# Predictions of a model fitted to DFT for possibly hypothetical materials

[ML-r2SCAN with HSE06 band edges] Eu3ScO6 (Ia-3, #206), antisite Sc on the Eu sublattice (remark: further charges may be stable): trap level Et − Ev (0/1-) = 3.55 eV
[an ML model of a learned potential] non-crystalline Ge49Si5S46: ρ_mass = 3.47 g cm⁻³
[ML-GW (G0W0 from r2SCAN)] Rb2LiTiF6 (P63/mmc): predicted E_gap = 4.22 eV
[ML-r2SCAN+U] (11-26)-oriented rhombohedral TiCaO3 surface (R3c): γ_surf = 1.34 J m⁻²
[ML-r2SCAN+U] tetragonal NiCu3O4 (P4/mmm): formation energy per atom = -0.83 eV/atom
[ML-r2SCAN+rVV10] BiOCl monolayer/Au (111) interface: unrelaxed interfacial cleavage energy = 0.38 J m⁻²
[ML-r2SCAN+rVV10] KCl (110) (rock salt structure) covered by Pd (111) (remark: this method failed a lab check): work of separation W_sep = 0.61 J m⁻²
[ML-DFT-HSE06] (100)-oriented orthorhombic SnAg2Se2O surface (Cmc21), from the bulk band edges: ionization energy = 5.86 eV
[ML-DFT-r2SCAN] NbIr contact on ZnTe (001): interfacial energy per unit area (γ_int) = 1.20 J m⁻²
[ML-r2SCAN+U+rVV10] orthorhombic Sr2SnO3 (Pmmn): incompressibility = 55 GPa
[ML-r2SCAN+D3] non-crystalline Si16Te63Se21 (remark: a learned potential made the glass): formation energy per atom = -0.04 eV/atom
[ML-DFT-r2SCAN] (0001)-oriented rhombohedral Pd3S4 surface (R-3m): r²SCAN adsorption energy of F = 0.60 eV